Approximate values from a learned model for real and hypothetical materials (not first-principles results).

Formula  Space group  System  Theory  Remark  Result
monoclinic K5Pb2S5  #12  neutral vacancy on the Pb sublattice, Pb-rich conditions  ML-r2SCAN+rVV10  -  ΔE_f 1.81 eV
BeTe (001) contacted by ErPt2  -  -  ML-r2SCAN with HSE06 band edges  this method failed a lab check; 4f levels left out  E_c − E_F at the interface 1.63 eV
monoclinic ordered ZnSiAs0.5P1.5  #5  vacancy on the As sublattice  ML-HSE06  further charges may be stable  acceptor ionization energy (0/-) 1.04 eV
rhombohedral Cr4TeS2  #166  (0001) surface plane  ML-r2SCAN  -  work function Φ 4.72 eV
rhombohedral La4Ti2SnO12  #148  vacancy on the Ti sublattice, growth conditions giving the lowest defect formation energy  ML-r2SCAN with HSE06 band edges  further charges may be stable  energy of defect formation with the Fermi level at the gap centre 2.34 eV
melt-quenched amorphous Ta2O5-TiO2-Sc2O3 (34.7 mol% TiO2 and 14 mol% Sc2O3, balance Ta2O5)  -  -  ML-r2SCAN with HSE06's shift  a learned potential made the glass; this method failed a lab check  predicted Tauc optical gap 4.43 eV
Bi (01-12)/PtS2 monolayer contact  -  -  ML-r2SCAN+rVV10 with HSE06 band edges  this method failed a lab check  E_c − E_F at the interface 0.65 eV
rhombohedral MgSi2  #166  silicon–magnesium anti-site defect pair, charge: 0  ML-r2SCAN  -  formation energy of a close antisite pair 1.68 eV
melt-quenched amorphous Al2O3-Lu2O3-MgO-La2O3 (23 mol% MgO, 16.8 mol% Lu2O3 and 7.1 mol% La2O3, balance Al2O3)  -  -  ML-r2SCAN+rVV10  a learned potential made the glass  mass density ρ_m 4.80 g/cm³
tetragonal Y10AuP5S4  #123  -  ML-r2SCAN  -  shear modulus 56 GPa
TaS2/SnSe2 monolayer contact  -  -  ML-r2SCAN+rVV10  -  unrelaxed work of separation W_sep 0.25 J/m²
trigonal ZnSb3Si3As5O24  #143  -  ML-r2SCAN  -  heat of formation -1.76 eV atom⁻¹